Surrogate-model predictions

Si2N2O [Cmc21], Be_Si substitution paired with fluorine at an oxygen site by estimated HSE06 → binding energy at E_F = mid-gap 3.24 eV
Hf0.5Zr0.5O2 in hafnia's polar orthorhombic form, with Hf and Zr in alternate (001) planes, nearest-neighbour configuration of Sb at a site normally held by Hf and substitutional Ba on the Zr site by estimated HSE06 → binding energy (positive if they attract) (Ba_Zr(+1) + Sb_Hf(+1) → Ba_Zr–Sb_Hf(+2)) 0.26 eV
ZrN [Fm-3m], Sc hopping via vacancies, rock-salt, on Zr's site, paired with a vacancy of Zr by ML-predicted r2SCAN → migration barrier 4.03 eV
zinc-blende GaSb, nearest-neighbor pair of rhenium substituting for gallium and a Na_Ga substitution by ML-HSE06 → binding energy for all-neutral constituents 1.17 eV
BN, Se interstitial with charge -2, zinc-blende by surrogate r2SCAN → energy barrier for diffusion (excluding formation) 2.34 eV
tetragonal SrTiO3 [I4/mcm], Hf on Sr's site next to Mg on Ti's site by ML-predicted HSE06 (remark: shallow levels aren't counted) → location of ε(+2/0) above the valence band edge 0.7 eV
α-quartz SiO2, Nb at a Si site paired with a P atom occupying an O site by ML-estimated HSE06 (remark: shallow levels aren't counted) → +1/0 thermodynamic level (from VBM) 2.7 eV
cubic InP [F-43m], N substituting for P and the Fe_i defect side by side by ML-estimated HSE06 (remark: shallow levels aren't counted) → ε(+2/+1) measured down from the conduction band edge 1.08 eV